| Formula | Symmetry | System | Method | Remark | Result |
|---|---|---|---|---|---|
| Si73C7N20 glass (at.%, mass density 2.723 g cm⁻³) | - | - | ML-r2SCAN+rVV10 | a learned potential made the glass | elastic modulus 167 GPa |
| Fe55Sr25Co20 glass | - | - | ML-r2SCAN | a learned potential made the glass; the modulus is about 15% above a fully relaxed glass's | elastic modulus 51.3 GPa |
| single-layer PdS2 on a Cr(110) electrode | - | - | ML-r2SCAN+rVV10 | - | W_ad (unrelaxed) 5.09 J/m^2 |
| sodium orthogermanate (Na4GeO4) | P-1 | carbon substitutional on oxygen | ML-r2SCAN with HSE06 band edges | further charges may be stable | transition level ε(0/1-) measured from the VBM 3.90 eV |